# Output of a DFT surrogate

| Compound | Symmetry | System | Functional | Remark | Result |
|---|---|---|---|---|---|
| CsBe5Ag2HgI15 | Pmc21, no. 26 | - | ML-GW (G0W0 from r²SCAN) | - | predicted energy gap 3.76 eV |
| two-layer Ta2CdS6 slab | - | - | ML-r²SCAN+rVV10 | this method failed a lab check | separation energy per unit area 0.302 J/m² |
| P-3m1 La2O3(0001) on F-43m BN(100) | - | - | ML-r²SCAN+rVV10 with HSE06 band edges | - | VBM of La2O3 relative to BN -1.68 eV |
| (010)-oriented Th2GeAs surface | Cmcm, no. 63 | - | ML-RPBE | - | RPBE ΔE_ads(*H) -0.15 eV |
| SrCrSnAs2 | I4mm, no. 107 | - | ML-r²SCAN | - | predicted energy gap 0.00 eV |
| Rb2InCrCl6 | R-3, no. 148 | - | ML-HSE06 | - | predicted energy gap 2.01 eV |
| rhodium (Rh) | Cmcm, no. 63 | (201)-oriented surface | ML-r²SCAN | - | E_vac − E_F 5.09 eV |
| InP (110)/Nb3Ga interface | - | - | ML-r²SCAN | - | interfacial energy γ 0.07 J/m² |
| film of cubic K (110) on tetragonal Bi2OS2 (001) | - | - | ML-r²SCAN+rVV10 with HSE06 band edges | this method failed a lab check | barrier height Φ_Bn -0.65 eV |
| Y18Mg2Ti11N34 | C2221, no. 20 | - | ML-r²SCAN | - | predicted energy gap 0.56 eV |
| amorphous HfO2-SiO2-Al2O3 (molar ratio 77.5:17.8:4.7) | - | - | ML-r²SCAN | a learned potential made the glass | ε_s 14.8 |
| aluminum fluoride (AlF3) | P63cm, no. 185 | - | ML-r²SCAN | - | hole effective mass 7.0 m0 |
| C10H10CuN6O6 | P-1 | - | ML-r²SCAN | - | heat of formation -0.24 eV/atom |
| Ag3Ru on top of a-ZrO2 | - | - | ML-r²SCAN | a learned potential made the glass; this method failed a lab check | effective metal work function 4.14 eV |
| diphosphorus tetrachloride (P2Cl4) | P-421m, no. 113 | (100)-oriented surface | ML-r²SCAN+D4 | - | E_vac − E_VBM 6.32 eV |
| Cs2Y2NpS6 | C2/m, no. 12 | - | ML-r²SCAN+rVV10 | - | K_0 35.1 GPa |
| amorphous SiO2-TiO2 (molar ratio 59:41) | - | - | ML-r²SCAN+rVV10 | a learned potential made the glass | mass density 2.71 g/cc |
| Fm-3m Mg2Ge(110) on I-42m Cu2CdGeTe4(001) | - | - | ML-r²SCAN+rVV10 | this method failed a lab check | work of separation per unit area 0.88 J/m² |
| Sr3Si4 | I-43d, no. 220 | - | ML-r²SCAN | - | average linear thermal expansivity at T = 300 K 13.8 ppm/°C |
| MgInGaO4 | I-4, no. 82 | - | ML-r²SCAN and r²SCAN+rVV10 | - | static dielectric constant 7.3 |
| 1L SnS on a Mo (110) electrode | - | - | ML-r²SCAN+rVV10 with HSE06 band edges | this method failed a lab check | barrier height Φ_Bn 0.88 eV |
| Pm-3m RbAu(110) on C2/c Nb2O5(100), fit 2 | - | - | ML-r²SCAN+rVV10 | this method failed a lab check | work of separation per unit area 0.68 J/m² |
| calcium scandate (CaSc2O4) | Cmcm, no. 63 | point defect Na_i, at the allowed chemical potentials that minimize its formation energy | ML-r²SCAN with HSE06 band edges | further charges may be stable | defect formation enthalpy with the Fermi energy at midgap 1.00 eV |
| (001)-oriented beta-strontium uranate surface | - | from the bulk band edges | ML-r²SCAN | - | E_vac − E_VBM 5.22 eV |
| NaIn4IrPt10 | P2/c | (110) surface | ML-RPBE | - | ΔE_ads(CO) at the RPBE level -1.87 eV |
| Sr2Nb4VSn3 | P-4m2 | - | ML-r²SCAN | - | heat of formation -0.21 eV/atom |
| 6H-SiC (000-1)/TiNi2Ga interface | - | - | ML-r²SCAN | - | interfacial energy γ 1.66 J/m² |
| rhombohedral CaPdF6 (01-12) on top of orthorhombic Zr2Se (100) | - | - | ML-r²SCAN+rVV10 | this method failed a lab check | work of separation per unit area 4.97 J/m² |
| Cu7GaCr6O14 | R-3 | - | ML-r²SCAN+U | without LO-TO splitting | maximum zone-center phonon frequency (no LO-TO splitting) 737 1/cm |
| NaTmSe2 | R-3m | - | ML-r²SCAN+rVV10 | - | hole effective mass 0.75 m0 |
| Zn3ZrS5 | Pmma, no. 51 | - | ML-r²SCAN | - | hole effective mass 0.80 m0 |
| amorphous Te44Sb38As18 | - | - | ML-r²SCAN with HSE06's shift | a learned potential made the glass; this method failed a lab check | predicted optical band gap E_g from the Tauc plot 0.55 eV |